ML-r²SCAN gives BaY2La4Cu2 (C2/m) an αs (opaque sample) of 37.2 %. ML-r²SCAN predicts that Os4Ga5Ge (P4/m) has an αs (opaque sample) of 49.6 %. ML-r²SCAN gives ZrP2 (Pnnm) an αs (opaque sample) of 51.6 %. ML-r²SCAN+rVV10 predicts that Y6GaSe5 (C2/m) has an αs (opaque sample) of 55.0 %. ML-r²SCAN predicts that CrRh3Zn4 (P4/mmm) has an αs (opaque sample) of 41.4 %. ML-r²SCAN+rVV10 gives La2AgBi (P4/mmm) an αs (opaque sample) of 48.7 %. ML-r²SCAN predicts that AuSi4Ge (I4_1/amd) has an αs (opaque sample) of 51.8 %. ML-r²SCAN predicts that ScNb2AlB8 (P6/mmm) has an αs (opaque sample) of 42.9 %.